- TiTa2Pt [Ama2], (110) surface: ML-RPBE adsorption energy of O by RPBE -2.64 eV
- MnPtZn [Imm2], (010) surface: ML-r2SCAN meta-GGA adsorption energy of N by r2SCAN 0.49 eV
- Nb2CCa [P63/mmc], (0001) surface: ML-RPBE adsorption energy of H by RPBE -0.90 eV
- Nb6Cu2In3 [I4/mmm], (301) slab: an ML model of the study of adsorption in HSE06+D4 (starting from r2SCAN's structures) adsorption energy of S by HSE06+D4 -3.47 eV
- NaIr2B2 [I4/mmm], (001) slab: ML-r2SCAN meta-GGA adsorption energy of H by r2SCAN -0.22 eV
- AsMgMnAl3 [C2], (100) slab: ML-RPBE adsorption energy of H by RPBE -0.16 eV
- BaPd3Au2 [P6/mmm], (10-10) slab: ML-r2SCAN meta-GGA adsorption energy of OH by r2SCAN -0.88 eV
- MnIrO4 [Cmmm], (010) slab: ML-RPBE adsorption energy of O by RPBE 2.85 eV